These calculated values have been blurred a little, so none is exact.

When Sn_Ge or Sn_Si at the Si$_{0.5}$Ge$_{0.5}$/Si(001) interface (0.84×10¹⁴ atoms/cm²) (remark: the alloy is an ordered stand-in) is treated with approximate r²SCAN, the energy of segregation from the silicon interior to the interface is about 0.02 eV.
In this work, the energy of segregation from the silicon interior to the interface for the Si-on-Si$_{0.75}$Ge$_{0.25}$(001) heterojunction with Al incorporated on an interfacial Ge or Si lattice site (1.66×10¹⁴ atoms/cm²) (remark: the alloy is an ordered stand-in) at the approximate HSE06 level is about -0.17 eV.
Entry for As_Ge or As_Si at the Si$_{0.75}$Ge$_{0.25}$/Si(110) interface (0.6×10¹⁴ atoms/cm²) (remark: the alloy is an ordered stand-in): approximate r²SCAN interfacial segregation energy relative to bulk Si$_{0.75}$Ge$_{0.25}$ = 0.07 eV.
The table lists the approximate HSE06 interfacial segregation energy relative to bulk In$_{0.25}$Ga$_{0.75}$As for the In$_{0.25}$Ga$_{0.75}$As/GaAs(001) heterostructure with an interfacial As atom replaced by S (1.56×10¹⁴ atoms/cm²) as about 0.01 eV.
Estimated interfacial segregation energy relative to bulk AlN for In in place of Al or Ga at the interface of AlN on GaN(0001) (2.85×10¹⁴ per cm²) (approximate r²SCAN): 0.00 eV.
Within the approximate r²SCAN approximation, the interfacial segregation energy relative to bulk Si$_{0.75}$Ge$_{0.25}$ for C_Ge or C_Si at the Si$_{0.75}$Ge$_{0.25}$/Si(110) interface (1.19×10¹⁴ atoms/cm²) (remark: the alloy is an ordered stand-in) takes the value about 0.0 eV.
Turning to Tl in place of Ge or Si at the interface of Si0.75Ge0.25 on Si(110) (0.6×10¹⁴ per cm²) (remark: the alloy is an ordered stand-in), the approximate r²SCAN interfacial segregation energy relative to bulk Si$_{0.75}$Ge$_{0.25}$ amounts to about 0.0 eV.
We report the approximate HSE06 energy of segregation from the germanium interior to the interface for the Ge/Si(110) heterojunction with Cl incorporated interstitially at the interface (1.59×10¹⁴ atoms/cm²) (remark: another sort of site lies lower) as about -0.03 eV.
The energy of segregation from the germanium interior to the interface that approximate HSE06 assigns to Te in place of Ge or Si at the interface of Ge on Si(110) (1.59×10¹⁴ per cm²) is about -0.02 eV.
For the In$_{0.5}$Al$_{0.5}$As/In$_{0.5}$Ga$_{0.5}$As(001) heterostructure with an interfacial As atom replaced by Bi (1.44×10¹⁴ atoms/cm²), the interfacial segregation energy relative to bulk In$_{0.5}$Al$_{0.5}$As expected from approximate HSE06 is about -0.11 eV.
Here the energy of segregation from the silicon interior to the interface for the Ge/Si(111) heterojunction with C on an interfacial Ge or Si site (1.95×10¹⁴ atoms/cm²) is given by approximate HSE06 as -0.11 eV.
Approximate HSE06 predicts the energy of segregation from the germanium interior to the interface for Al substituting for Ge or Si at the interface between Si$_{0.5}$Ge$_{0.5}$ and the Ge(001) substrate (1.55×10¹⁴ atoms/cm²) (remark: the alloy is an ordered stand-in) to be 0.04 eV.
This section concerns the Si-on-Si$_{0.75}$Ge$_{0.25}$(001) heterojunction with In incorporated on an interfacial Ge or Si lattice site (0.83×10¹⁴ atoms/cm²) (remark: the alloy is an ordered stand-in), whose energy of segregation from the silicon interior to the interface in approximate r²SCAN is about -0.01 eV.
For the interfacial segregation energy relative to bulk Al$_{0.25}$Ga$_{0.75}$N of germanium sitting on aluminum or gallium sites where the Al$_{0.25}$Ga$_{0.75}$N layer meets the underlying GaN(0001) (0.95×10¹⁴ atoms/cm²), approximate r²SCAN yields about -0.1 eV.
Approximate r²SCAN interfacial segregation energy relative to bulk GaAs for interfacial Li_i in GaAs/Ge(110) (1.46×10¹⁴ atoms/cm²): about -0.1 eV.
